Machine-learning estimates, not calculations

tetragonal CuAlSe$_{2}$ (110)/tetragonal SrMoO$_{4}$ (112) stack
functional: ML-estimated r2SCAN+rVV10
work of separation: 0.61 J/m²